Rough figures, taken from calculations and perturbed at random.

We report the approximate r²SCAN segregation energy (from the interior of In0.25Ga0.75As) for Sc in place of Ga or In at the interface of In0.25Ga0.75As on GaAs(001) (1.56×10¹⁴ per cm²) as about 0.07 eV.
We consider Se incorporated on As or P sites at the In$_{0.5}$Al$_{0.5}$As/InP(001) heterojunction interface (2D concentration of 1.43×10¹⁴ atoms per cm²), for which the approximate r²SCAN segregation energy (from the interior of In0.5Al0.5As) is about -0.09 eV.
With approximate r²SCAN, the segregation energy (from the interior of Ge) for P_Ge or P_Si at the Si$_{0.5}$Ge$_{0.5}$/Ge(001) heterointerface (2D concentration of 1.55×10¹⁴ atoms per cm²) (remark: the alloy is an ordered stand-in) is about -0.2 eV.
At the approximate HSE06 level, the segregation energy (from the interior of Ge) for Ga_Ge or Ga_Si at the Si$_{0.5}$Ge$_{0.5}$/Ge(001) heterointerface (2D concentration of 1.55×10¹⁴ atoms per cm²) (remark: the alloy is an ordered stand-in) is about 0.01 eV.
The segregation energy (from the interior of Si) that approximate HSE06 assigns to interstitial O at the Ge/Si(110) interface (2D concentration of 1.59×10¹⁴ atoms per cm²) is 0.0 eV.
With exchange and correlation described by approximate r²SCAN, the segregation energy (from the interior of InAs) for Cu_i at the InAs/GaSb(001) heterointerface (2D concentration of 1.33×10¹⁴ atoms per cm²) is 0.00 eV.
We consider Be substituting for Al, Ga or In at the In$_{0.5}$Al$_{0.5}$P/In$_{0.5}$Ga$_{0.5}$P(001) interface (2D concentration of 1.55×10¹⁴ atoms per cm²), for which the approximate HSE06 segregation energy (from the interior of In0.5Ga0.5P) is 0.0 eV.
The approximate r²SCAN number for the segregation energy (from the interior of Al0.5Ga0.5As) of Mn in place of Al or Ga at the interface of Al0.5Ga0.5As on GaAs(001) (1.56×10¹⁴ per cm²) is -0.02 eV.
Density functional theory with approximate HSE06 puts the segregation energy (from the interior of Ge) for P in place of Ge or Si at the interface of Si0.5Ge0.5 on Ge(001) (1.55×10¹⁴ per cm²) (remark: the alloy is an ordered stand-in) at -0.17 eV.
The segregation energy (from the interior of Si) obtained with approximate r²SCAN for selenium occupying Ge or Si lattice sites at the interface of germanium on (001)-oriented silicon (2D concentration of 0.84×10¹⁴ atoms per cm²) is 0.1 eV.
Here the segregation energy (from the interior of Si) for H as an interstitial at the interface of Ge on Si(110) (1.59×10¹⁴ per cm²) is given by approximate HSE06 as 0.00 eV.
When Na as an interstitial at the interface of GaP on Si(001) (1.69×10¹⁴ per cm²) is treated with approximate HSE06, the segregation energy (from the interior of GaP) is about -0.2 eV.
